Surrogate-model predictions

BaO(100) [Fm$\bar{3}$m]/RbBr(110) [Fm$\bar{3}$m] / surrogate r²SCAN+rVV10 / work of separation 0.27 J/m²
Tl(0001) on ZnF2(100) (rutile structure) / surrogate r²SCAN+rVV10 (remark: this method has passed no lab check, and failed one on pairs that react) / work of separation 0.42 J/m²
Fm-3m YB12(111) on P63/mmc Cd(0001) / surrogate r²SCAN+rVV10 / work of separation 1.41 J/m²
SrPd$_5$(11$\bar{2}$1) [P6/mmm]/Ti$_3$AlC$_2$(0001) [P6$_3$/mmc] / surrogate r²SCAN+rVV10 / work of separation 4.34 J/m²
Rb$_2$S(111) [Fm$\bar{3}$m]/InSb(111)A [F$\bar{4}$3m] / surrogate r²SCAN+rVV10 / work of separation 0.39 J/m²
Ho(10$\bar{1}$1) [P6$_3$/mmc]/Ti$_2$AlC(0001) [P6$_3$/mmc] / surrogate r²SCAN+rVV10 / work of separation 3.06 J/m²
Bi(0001) on PdCoO$_2$(01$\bar{1}$2) / surrogate r²SCAN+rVV10 (remark: this method has passed no lab check, and failed one on pairs that react) / work of separation 0.76 J/m²
Im-3m Fe(100) on I-42d CuInSe2(101) / surrogate r²SCAN+rVV10 (remark: this method failed a lab check: work of separation) / work of separation 1.84 J/m²
TiSi$_2$(111) [Fddd]/Sb$_2$Te$_3$(0001) [R$\bar{3}$m] / surrogate r²SCAN+rVV10 (remark: this method failed a lab check: work of separation) / work of separation 0.54 J/m²
Si(110) [Fd$\bar{3}$m]/Sr$_2$Ta$_2$O$_7$(010) [Cmcm] / surrogate r²SCAN+rVV10 / work of separation 0.96 J/m²
Zr$_5$Al$_3$C(0001) [P6$_3$/mcm]/C(0001) [P6$_3$/mmc] / surrogate r²SCAN+rVV10 / work of separation 1.14 J/m²
Immm RbO(001) on Fd-3m ZnRh2O4(110) / surrogate r²SCAN+rVV10 / work of separation 1.12 J/m²
La(111) on CaZrO$_3$(001) / surrogate r²SCAN+rVV10 (remark: this method failed a lab check: a work of adhesion's change between two substrates) / work of separation 1.39 J/m²
P63/m Nb3Se4(10-10) on P4/mmm K2PdCl4(001) / surrogate r²SCAN+rVV10 (remark: this method failed a lab check: work of separation) / work of separation 1.12 J/m²
VB$_2$(10$\bar{1}$2) [P6/mmm]/Co$_2$MnSn(100) [Fm$\bar{3}$m] / surrogate r²SCAN+rVV10 / work of separation 5.02 J/m²
Pm-3m SrTl(100) on Fm-3m Ag(100) / surrogate r²SCAN+rVV10 / work of separation 1.88 J/m²
MoSi$_2$(101) [I4/mmm]/ThRh$_3$(100) [Pm$\bar{3}$m] / surrogate r²SCAN+rVV10 / work of separation 5.04 J/m²
Cu$_2$CdSiTe$_4$(001) [I$\bar{4}$2m]/Li$_3$NbO$_4$(100) [I$\bar{4}$3m] / surrogate r²SCAN+rVV10 / work of separation 0.47 J/m²
Ti$_5$Si$_3$(10$\bar{1}$1) [P6$_3$/mcm]/YB$_{12}$(110) [Fm$\bar{3}$m] / surrogate r²SCAN+rVV10 / work of separation 4.53 J/m²
NbIr(110) [P4/mmm]/WS$_2$(0001) [P6$_3$/mmc] / surrogate r²SCAN+rVV10 (remark: this method failed a lab check: work of separation) / work of separation 1.6 J/m²
Ni$_2$Ge(100) [Pnma]/WN(0001) [P$\bar{6}$m2] / surrogate r²SCAN+rVV10 / work of separation 4.34 J/m²
Cmcm YSi(111) on R-3m KNdTe2(10-11) / surrogate r²SCAN+rVV10 (remark: this method failed a lab check: work of separation) / work of separation 0.61 J/m²
LiGa(110) [Fd$\bar{3}$m]/TaC(100) [Fm$\bar{3}$m] / surrogate r²SCAN+rVV10 / work of separation 1.34 J/m²
VIr$_3$(100) [Pm$\bar{3}$m]/YCuS$_2$(100) [Pnma] / surrogate r²SCAN+rVV10 (remark: this method failed a lab check: work of separation) / work of separation 2.42 J/m²
Cmcm YGe(010) on Cmc21 Si2N2O(010) / surrogate r²SCAN+rVV10 (remark: this method failed a lab check: work of separation) / work of separation 2.1 J/m²
Ta$_2$Se(001) [P4/nmm]/CaSe(100) [Fm$\bar{3}$m] / surrogate r²SCAN+rVV10 (remark: this method failed a lab check: work of separation) / work of separation 0.39 J/m²
ScPt(110) [Pm$\bar{3}$m]/Nb$_2$Se(001) [C2/m] / surrogate r²SCAN+rVV10 / work of separation 1.64 J/m²
Fm-3m Cs2PtCl6(110) on Pn-3m Cu2O(110) / surrogate r²SCAN+rVV10 / work of separation 0.5 J/m²
CdTe(110) [F$\bar{4}$3m]/CoF$_2$(100) [P4$_2$/mnm] / surrogate r²SCAN+rVV10 / work of separation 0.47 J/m²
CdS(110) [F$\bar{4}$3m]/Rb$_2$O(111) [Fm$\bar{3}$m] / surrogate r²SCAN+rVV10 / work of separation 0.39 J/m²
TbAs(100) [Fm$\bar{3}$m]/Na(110) [Im$\bar{3}$m] / surrogate r²SCAN+rVV10 / work of separation 0.83 J/m²
Hf$_3$Al$_3$C$_5$(0001) [P6$_3$/mmc]/WC(10$\bar{1}$1) [P$\bar{6}$m2] / surrogate r²SCAN+rVV10 / work of separation 3.12 J/m²